A fitted model's guesses for materials that may not exist (not simulated directly)

With ML-r2SCAN, we obtain for an isolated Sc solute atom in silver (Fm-3m, cubic) a solution energy E_sol (elemental solute reference) of -0.50 eV.

With ML-r2SCAN+rVV10, we obtain for melt-quenched amorphous silicon zinc phosphorus lanthanum oxide (Zn/(Si+Zn+P+La) = 0.3, P/(Si+Zn+P+La) = 0.25, La/(Si+Zn+P+La) = 0.07) (remark: a learned potential made the glass) a dens. of 3.33 g/cm^3.

Calculations on P3121 GeO2(10-10) on P4/nmm Ba2OTe(001) with ML-r2SCAN+rVV10 with HSE06 band edges yield a valence band offset (GeO2 relative to Ba2OTe) of -2.98 eV.

Calculations on In2Au4S9 (P-4n2, tetragonal) with ML-r2SCAN+rVV10 yield a K0 of 31.5 GPa.

With ML-r2SCAN+rVV10 with HSE06 band edges, we obtain for Co2MnSi(110) (Fm-3m)/ScN(100) (Fm-3m) (remark: this method failed a lab check) an Ec − EF at the interface of 0.04 eV.

Calculations on the (111) surface of ZrCo4Rh5 (P4/m) with an ML model of the study of adsorption in HSE06 (starting from r2SCAN's structures) yield a CH3 adsorption energy (HSE06) of 0.18 eV.

With ML-r2SCAN, we obtain for the V3Si/AlSb(001) interface an interface energy E_int of 1.25 J/m2.

Calculations on the AlxGa1−xAs (x = 0.8125)/AlxGa1−xAs (x = 0.3125) interface on a (110) InP substrate with ML-HSE06 with spin–orbit coupling (remark: this method failed a lab check) yield a valence band offset (Al0.8125Ga0.1875As relative to Al0.3125Ga0.6875As) of -0.28 eV.

With ML-r2SCAN+rVV10 with HSE06 band edges, we obtain for the TaN(110)/1L-ZrS3 junction (remark: this method failed a lab check) an Ec − EF at the interface of -0.07 eV.

With an ML model of a dielectric-dependent hybrid with spin–orbit coupling, we obtain for the KTaO3/PbHfO3 interface on a (001) NdScO3 substrate (remark: this method failed a lab check) a valence band offset (KTaO3 relative to PbHfO3) of -0.88 eV.

With ML-r2SCAN+rVV10 with HSE06 band edges, we obtain for LaBi(100) (Fm-3m)/CdS(100) (F-43m) (remark: this method failed a lab check) an Ec − EF at the interface of 0.37 eV.

With ML-r2SCAN+rVV10, we obtain for the (001) facet of CsSnBi (P2_12_12, orthorhombic) (from the bulk band edges) an ionisation energy of 3.09 eV.

Calculations on Ca2Bi10O17 (P1, triclinic) with ML-r2SCAN yield an ε∞ (r2SCAN) of 5.04.

Calculations on AgMnInTe3 (Cm) with ML-r2SCAN+rVV10 (remark: without LO-TO splitting) yield a top zone-centre optical mode of 197 cm⁻¹.

With ML-r2SCAN, we obtain for the Sc–Nb exchange defect in scandium niobate (C2/m, monoclinic) (charge: 0) an energy cost of swapping two nearby atoms of 1.16 eV.

Calculations on the Au–Si exchange defect in Ba9Ta4Si20Ir16Au3 (P31m, trigonal) (charge: 0) with ML-r2SCAN yield an energy cost of swapping two nearby atoms of 0.68 eV.

With ML-r2SCAN, we obtain for a crystalline Cr3Nb gate electrode on amorphous Al2O3, with 7 interfacial O atoms per nm² (remark: a learned potential made the glass; this method failed a lab check) an EWF of 4.72 eV.

Calculations on SiO2/HfO2 (amorphous, dipole layer: Th oxide, cation dose: 3.6×10¹⁴/cm²) with ML-r2SCAN (remark: a learned potential made the glass; this method failed a lab check; the HfO2 is largely crystalline) yield a change in threshold voltage of -0.413 V.

Calculations on TiO2-terminated BaTiO3(001) with a CuZn(110) overlayer with ML-r2SCAN+rVV10 with HSE06 band edges yield an Ec − EF at the interface of 0.04 eV.

Calculations on Hf2PtC (R-3m, rhombohedral) with ML-PBEsol yield an estimated energy gap of 0.00 eV.

With ML-HSE06, we obtain for Ti4H12C23N4 (P-1, triclinic) an estimated energy gap of 0.42 eV.

With ML-r2SCAN+rVV10, we obtain for RbLiCdS2 (P2_1/c, monoclinic) (T/K = 300) a lattice thermal conductivity without isotope scattering of 1.11 W/m·K.

Calculations on amorphous Al65Te35 oxide with an ML model of a learned potential yield a dens. of 3.79 g/cm^3.

With ML-r2SCAN+U+rVV10, we obtain for the (011) facet of KGdFeO3 (Cmcm, orthorhombic) a surface energy per unit area of 0.84 J/m2.

Calculations on melt-quenched amorphous Ga-Sb-S-As (28 at.% Sb, 17 at.% S and 13 at.% As, balance Ga) with ML-r2SCAN+D3 (remark: a learned potential made the glass) yield an energy of formation (E_form) of -0.27 eV atom⁻¹.

With ML-r2SCAN+rVV10, we obtain for Ga3H3Cl2F18 (Imma, orthorhombic) an electron effective mass of 12.2 mₑ.

With ML-r2SCAN+rVV10, we obtain for Nb2O5(100) with a K(110) overlayer (remark: this method failed a lab check) a W_sep of 1.08 J/m2.

With ML-HSE06 with spin–orbit coupling, we obtain for GaN/In0.125Al0.25Ga0.625N on ZnO(0001) (remark: this method failed a lab check) a valence band offset (GaN relative to In0.125Al0.25Ga0.625N) of 0.07 eV.

Calculations on a NiSc gate electrode on amorphous ZrO2 with ML-r2SCAN (remark: a learned potential made the glass) yield a work of separation with slabs frozen at the interface geometry of 3.89 J/m2.

With ML-r2SCAN, we obtain for a MgTa gate electrode on amorphous SiO2 (remark: a learned potential made the glass) a work of separation with slabs frozen at the interface geometry of 1.28 J/m2.

With ML-r2SCAN+rVV10, we obtain for the (001) facet of Hf6Ni5 (C2/m, monoclinic) a work function Φ of 3.81 eV.

Calculations on Gd(CN2)F (Pnma, orthorhombic) with ML-HSE06 yield an optical permittivity ε_opt of 3.62.